amorphous Si65Ti35 oxide
functional: ML-r²SCAN+rVV10
remark: a learned potential made the glass
formation energy per atom: -3.05 eV/atom

amorphous Zr77W23 oxide
functional: ML-r²SCAN+rVV10
remark: a learned potential made the glass
formation energy per atom: -3.25 eV/atom

a-HfScOx (Hf:Sc = 84:16)
functional: ML-r²SCAN+rVV10
remark: a learned potential made the glass
formation energy per atom: -3.75 eV/atom

a-TaHfOx (Ta:Hf = 93:7)
functional: ML-r²SCAN+rVV10
remark: a learned potential made the glass
formation energy per atom: -3.07 eV/atom

Al–Cu–B metallic glass (72 at.% Al, 7 at.% Cu and 21 at.% B)
functional: ML-r²SCAN
remark: a learned potential made the glass
formation energy per atom: 0.06 eV/atom

a-Nb–Ge–Se (79 at.% Nb, 8 at.% Ge and 13 at.% Se)
functional: ML-r²SCAN+rVV10
remark: a learned potential made the glass
formation energy per atom: -0.21 eV/atom

amorphous Ta95Mg5 oxide
functional: ML-r²SCAN+rVV10
remark: a learned potential made the glass
formation energy per atom: -3.03 eV/atom

Co–Mo–B metallic glass (76 at.% Co, 5 at.% Mo and 19 at.% B)
functional: ML-r²SCAN
remark: a learned potential made the glass
formation energy per atom: 0.06 eV/atom

a-SiAlMgOx (Si:Al:Mg = 54:25:21)
functional: ML-r²SCAN+rVV10
remark: a learned potential made the glass
formation energy per atom: -3.03 eV/atom

a-Ge–Te–Se (23 at.% Ge, 58 at.% Te and 19 at.% Se)
functional: ML-r²SCAN+rVV10
remark: a learned potential made the glass
formation energy per atom: 0.00 eV/atom

amorphous aluminum scandium oxide (Sc/(Al+Sc) = 0.31)
functional: ML-r²SCAN+rVV10
remark: a learned potential made the glass
formation energy per atom: -3.41 eV/atom

a-Ag–Se (64 at.% Ag and 36 at.% Se)
functional: ML-r²SCAN+rVV10
remark: a learned potential made the glass
formation energy per atom: -0.06 eV/atom

a-BPOx (B:P = 80:20)
functional: ML-r²SCAN+rVV10
remark: a learned potential made the glass
formation energy per atom: -2.47 eV/atom

Co–Hf–B metallic glass (65 at.% Co, 12 at.% Hf and 23 at.% B)
functional: ML-r²SCAN
remark: a learned potential made the glass
formation energy per atom: -0.12 eV/atom

a-BiNbOx (Bi:Nb = 81:19)
functional: ML-r²SCAN+rVV10
remark: a learned potential made the glass
formation energy per atom: -1.70 eV/atom

a-WTaOx (W:Ta = 84:16)
functional: ML-r²SCAN+rVV10
remark: a learned potential made the glass
formation energy per atom: -2.32 eV/atom

amorphous Ti38La29Ge24Ta9 oxide
functional: ML-r²SCAN+rVV10
remark: a learned potential made the glass
formation energy per atom: -3.08 eV/atom

amorphous Zn72Sn19Ga9 oxide
functional: ML-r²SCAN+rVV10
remark: a learned potential made the glass
formation energy per atom: -1.65 eV/atom

a-Si-Al-Zr-Ta-O-N (cation ratio Si:Al:Zr:Ta = 45:37:12:6, N/(N+O) = 0.23)
functional: ML-r²SCAN+rVV10
remark: a learned potential made the glass
formation energy per atom: -2.64 eV/atom

a-SiBCN (atomic ratio Si:B:C:N = 16:18:43:23, ρ = 3.048 g/cm³)
functional: ML-r²SCAN+rVV10
remark: a learned potential made the glass
formation energy per atom: -0.08 eV/atom

a-TaLaNbOx (Ta:La:Nb = 54:23:23)
functional: ML-r²SCAN+rVV10
remark: a learned potential made the glass
formation energy per atom: -3.18 eV/atom

a-TaBOx (Ta:B = 78:22)
functional: ML-r²SCAN+rVV10
remark: a learned potential made the glass
formation energy per atom: -2.91 eV/atom

a-ZrNbHfOx (Zr:Nb:Hf = 75:13:12)
functional: ML-r²SCAN+rVV10
remark: a learned potential made the glass
formation energy per atom: -3.55 eV/atom

amorphous Sn40In32Ga18Zn10 oxide
functional: ML-r²SCAN+rVV10
remark: a learned potential made the glass
formation energy per atom: -1.79 eV/atom

a-Si-Hf-Al-O-N (cation ratio Si:Hf:Al = 56:27:17, N/(N+O) = 0.16)
functional: ML-r²SCAN+rVV10
remark: a learned potential made the glass
formation energy per atom: -2.84 eV/atom

amorphous Nb67P19Al14 oxide
functional: ML-r²SCAN+rVV10
remark: a learned potential made the glass
formation energy per atom: -2.80 eV/atom

a-La–Se–S (18 at.% La, 26 at.% Se and 56 at.% S)
functional: ML-r²SCAN+rVV10
remark: a learned potential made the glass
formation energy per atom: -0.71 eV/atom

a-BSrGeOx (B:Sr:Ge = 44:39:17)
functional: ML-r²SCAN+rVV10
remark: a learned potential made the glass
formation energy per atom: -2.73 eV/atom

a-Sn–In–Se (20 at.% Sn, 19 at.% In and 61 at.% Se)
functional: ML-r²SCAN+rVV10
remark: a learned potential made the glass
formation energy per atom: -0.42 eV/atom

a-SiNaNbOx (Si:Na:Nb = 50:36:14)
functional: ML-r²SCAN+rVV10
remark: a learned potential made the glass
formation energy per atom: -2.77 eV/atom

a-TaBiNbOx (Ta:Bi:Nb = 48:38:14)
functional: ML-r²SCAN+rVV10
remark: a learned potential made the glass
formation energy per atom: -2.51 eV/atom

a-AlSnTaOx (Al:Sn:Ta = 66:27:7)
functional: ML-r²SCAN+rVV10
remark: a learned potential made the glass
formation energy per atom: -2.73 eV/atom